A fitted model's guesses for known or invented materials (not calculations):

| Formula | Symmetry | Functional | Result |
|---|---|---|---|
| trigonal Eu3TeSe2S9Cl3 | P321, no. 150 | ML-r2SCAN and HSE06 | high-frequency relative permittivity 5.38 |
| orthorhombic Be3TeSe2 | Imm2, no. 44 | ML-r2SCAN meta-GGA | electronic dielectric permittivity εel (r2SCAN meta-GGA) 6.09 |
| monoclinic RbAgZrTe3 | P21/m, no. 11 | ML-r2SCAN meta-GGA | electronic dielectric permittivity εel (r2SCAN meta-GGA) 9.0 |
| monoclinic TaW2O8 | Cm, no. 8 | ML-r2SCAN+U and HSE06 | high-frequency relative permittivity 4.59 |